Estimates for ideal, clean interfaces

- cubic Fe3O4(100)/hexagonal YCuO2(11-20) interface: estimated r2SCAN+rVV10 (remark: this method failed a lab check: work of separation) work of separation 1.78 J/m²
- orthorhombic V2B3(010)/perovskite LaLuO3(100) interface: estimated r2SCAN+rVV10 (remark: this method failed a lab check: work of separation) work of separation 2.03 J/m²
- β-MoTe2(001)/tetragonal HfO2(101) interface: estimated r2SCAN+rVV10 (remark: this method failed a lab check: work of separation) work of separation 0.47 J/m²
- Fm-3m Al(111) on Pm-3m PrMg(111): estimated r2SCAN+rVV10 work of separation 2.23 J/m²
- monoclinic ZnAs2(100)/cubic ZnSe(100) interface: estimated r2SCAN+rVV10 work of separation 0.64 J/m²
- orthorhombic Mo2C(101)/hexagonal Ti2AlC(0001) interface: estimated r2SCAN+rVV10 work of separation 4.56 J/m²
- orthorhombic PdSi(101)/orthorhombic BaPdS2(010) interface: estimated r2SCAN+rVV10 (remark: this method failed a lab check: work of separation) work of separation 0.94 J/m²
- α-Pt2Si(101)/orthorhombic Au2O3(010) interface: estimated r2SCAN+rVV10 (remark: this method failed a lab check: work of separation) work of separation 2.3 J/m²
- orthorhombic Fe3Al2Si4(010)/orthorhombic V6Si5(010) interface: estimated r2SCAN+rVV10 work of separation 3.78 J/m²
- cubic Co2MnSi(110)/orthorhombic Cr3C2(100) interface: estimated r2SCAN+rVV10 work of separation 4.32 J/m²
- hexagonal TaSi2(10-10)/tetragonal Hf2Si(211) interface: estimated r2SCAN+rVV10 work of separation 3.61 J/m²
- bcc K(100)/CsCl-type HoHg(100) interface: estimated r2SCAN+rVV10 work of separation 0.99 J/m²
- delafossite PtCoO2(01-12)/orthorhombic Ir3Si4(100) interface: estimated r2SCAN+rVV10 work of separation 2.64 J/m²
- P63/mmc Be(0001) on Fm-3m BaS(100): estimated r2SCAN+rVV10 (remark: this method failed a lab check: work of separation) work of separation 0.77 J/m²
- Ni(001) on an AlF3(11−20) substrate: estimated r2SCAN+rVV10 (remark: this method failed a lab check: a work of adhesion's change between two substrates) work of separation 0.4 J/m²
- P4/mbm Nb3B2(100) on Cmce CoGe2(110): estimated r2SCAN+rVV10 work of separation 4.44 J/m²